Surrogate-model predictions

Compound	Space group	System	Method	Result
alpha-aluminum(III) oxide	-	defect pair of a Ti-on-Al substitution and a Lu-on-Al substitution	surrogate HSE06	binding energy of the complex (Lu_{Al}[+1] + Ti_{Al}[+1] -> (Lu_{Al}–Ti_{Al})[+2], energy released on pairing) -0.17 eV
GaN (gallium mononitride)	-	defect pair of a Cl-on-N substitution and a Br-on-N substitution	estimated HSE06	binding energy of the complex (Br_{N}[0] + Cl_{N}[+2] -> (Br_{N}–Cl_{N})[+2], energy released on pairing) 0.12 eV
zincblende boron nitride	-	defect pair of Li in an interstitial position and a C-on-N substitution	ML-predicted HSE06	binding energy of the complex (neutral pair from neutral constituents, energy released on pairing) 5.95 eV
monoclinic hafnium(IV) oxide	-	defect pair of antisite O on the Hf sublattice and an In-on-Hf substitution	ML-estimated HSE06	binding energy of the complex (In_{Hf}[-1] + O_{Hf}[-4] -> (In_{Hf}–O_{Hf})[-5], energy released on pairing) -0.39 eV
Si (elemental silicon)	-	defect pair of Cl in an interstitial position and a substitutional Pt dopant	surrogate HSE06	binding energy of the complex (neutral pair from neutral constituents, energy released on pairing) 1.46 eV
InP (indium monophosphide)	-	defect pair of a Re-on-In substitution and antisite P on the In sublattice	ML-estimated HSE06	binding energy of the complex (P_{In}[+1] + Re_{In}[+1] -> (P_{In}–Re_{In})[+2], energy released on pairing) 0.3 eV
GaSb (gallium(III) antimonide)	-	defect pair of Be in an interstitial position and a F-on-Sb substitution	ML-HSE06	binding energy of the complex (F_{Sb}[-2] + Be_{i}[0] -> (F_{Sb}–Be_{i})[-2], energy released on pairing) 1.48 eV
Si2N2O (disilicon dinitride oxide)	Cmc21	defect pair of a Nb-on-Si substitution and a Mn-on-Si substitution	ML-predicted HSE06	binding energy of the complex (neutral pair from neutral constituents, energy released on pairing) 1.92 eV
α-quartz silicon(IV) oxide	P3221	defect pair of Be in an interstitial position and a C-on-Si substitution	estimated HSE06	binding energy of the complex (C_{Si}[0] + Be_{i}[0] -> (C_{Si}–Be_{i})[0], energy released on pairing) 2.16 eV
monoclinic zirconium(IV) oxide	-	defect pair of Be in an interstitial position and a Sc-on-Zr substitution	surrogate HSE06	binding energy of the complex (Sc_{Zr}[-1] + Be_{i}[+2] -> (Sc_{Zr}–Be_{i})[+1], energy released on pairing) 0.77 eV
hexagonal lanthanum sesquioxide	-	defect pair of Cu in an interstitial position and a Zr-on-La substitution	ML-HSE06	binding energy of the complex (Zr_{La}[-1] + Cu_{i}[-1] -> (Zr_{La}–Cu_{i})[-2], energy released on pairing) 0.56 eV
2H-moly disulfide	P63/mmc	defect pair of Mn in an interstitial position and an O-on-S substitution	ML-predicted HSE06	binding energy of the complex (O_{S}[0] + Mn_{i}[0] -> (O_{S}–Mn_{i})[0], energy released on pairing) 0.17 eV
c-diindium trioxide	-	defect pair of a Zn-on-In substitution and a Li-on-In substitution	ML-HSE06	binding energy of the complex (neutral pair from neutral constituents, energy released on pairing) 1.39 eV
quartz-type germanium(IV) oxide	-	defect pair of a S-on-O substitution and a Cd-on-Ge substitution	ML-HSE06	binding energy of the complex (Cd_{Ge}[0] + S_{O}[0] -> (Cd_{Ge}–S_{O})[0], energy released on pairing) 2.96 eV
ZnO (zinc monoxide)	-	defect pair of Na in an interstitial position and an Y-on-Zn substitution	ML-predicted HSE06	binding energy of the complex (Y_{Zn}[+1] + Na_{i}[+1] -> (Y_{Zn}–Na_{i})[+2], energy released on pairing) -0.45 eV
wurtzite AlN	P63mc	O on N's site next to Zr on Al's site	estimated HSE06	binding energy of the complex (O_{N}[-1] + Zr_{Al}[0] -> (O_{N}–Zr_{Al})[-1], energy released on pairing) 1.57 eV